compound	space group	case	theory	remark	VBM depth below vacuum [eV]
Bi3PTe3(001)	P21/m, no. 11	from the bulk band edges	ML-r2SCAN+rVV10	-	4.89
ordered Mg0.25Zn0.75Se(230)	Pmn21, no. 31	from the bulk band edges	ML-HSE06	-	6.44
KCuPO4	Cc	(221) surface, from the bulk band edges	ML-HSE06	-	7.46
Nb2SiTe4(110)	P-1, no. 2	from the bulk band edges	ML-HSE06	-	4.78
RaZn3Cu6Ge2S12(101)	P212121, no. 19	from the bulk band edges	ML-HSE06	-	5.48
YNbCo2Sb2(010)	Pmn21, no. 31	from the bulk band edges	ML-HSE06	-	3.91
Ti3Mn2Co2S3O20	Pmm2	(010) surface, from the bulk band edges	ML-HSE06	-	7.51
Ag2ScInS4(001)	P2/m, no. 10	from the bulk band edges	ML-r2SCAN+rVV10	-	4.68
ZnVO3(111)	Cmcm, no. 63	from the bulk band edges	ML-r²SCAN	-	5.18
Sb2TeSe2(11-20)	R-3m, no. 166	from the bulk band edges	ML-HSE06	-	4.93
La2Cu2O5	Pnma	(100) surface, from the bulk band edges	ML-r²SCAN	-	4.65
Hf3GeSi2O12(101)	I41/a, no. 88	from the bulk band edges	ML-HSE06	-	8.02
Ra6Mg7H26(010)	C2/m, no. 12	from the bulk band edges	ML-r²SCAN	-	5.02
BaAs3F17(110)	C2/m, no. 12	from the bulk band edges	ML-HSE06	-	11.62
Ca5Sn2As6(100)	Pbam, no. 55	from the bulk band edges	ML-HSE06	-	3.27
SrNaSeF(111)	P4/nmm, no. 129	from the bulk band edges	ML-HSE06	-	4.64
SrCaGe(100)	Pnma, no. 62	from the bulk band edges	ML-HSE06	-	2.36
Na3Y2PuS6(010)	C2/m, no. 12	from the bulk band edges	ML-r2SCAN+rVV10	-	4.35
CsLa4Sn2AuSe10(11-21)	P63, no. 173	from the bulk band edges	ML-r2SCAN+rVV10	-	5.29
ordered Ba0.5Sr0.5CO3(10-10)	P321, no. 150	from the bulk band edges	ML-HSE06	-	7.07
Li2In2AlGe2As(110)	Imm2, no. 44	from the bulk band edges	ML-r2SCAN+rVV10	-	4.07
YPTe2S2(001)	P-1, no. 2	from the bulk band edges	ML-r2SCAN+rVV10	-	5.71
KSrCoH6(111)	F-43m, no. 216	from the bulk band edges	ML-r²SCAN	-	3.67
In3FeGaSe7(11-20)	P63, no. 173	from the bulk band edges	ML-r²SCAN	-	5.22
CoAlS3(10-13)	P-31m, no. 162	from the bulk band edges	ML-HSE06	-	6.86
BaIn2TeIr2F18(001)	P-1, no. 2	from the bulk band edges	ML-HSE06	-	8.13
Nd(SO4)(OH)	P21/c, no. 14	(010) face, from the bulk band edges	ML-r²SCAN	4f levels left out	7.74
C8At11ClO7(1-10)	P-1, no. 2	from the bulk band edges	ML-HSE06	-	5.73
Rh2O3(001)	C2/m, no. 12	from the bulk band edges	ML-HSE06	-	6.97
CaS(211)	Pm-3m, no. 221	from the bulk band edges	ML-r²SCAN	-	4.44
Sr3AlP3(001)	Cmce, no. 64	from the bulk band edges	ML-HSE06	-	3.68
DyMoO4Br(001)	C2/m, no. 12	from the bulk band edges	ML-r²SCAN	4f levels left out	7.75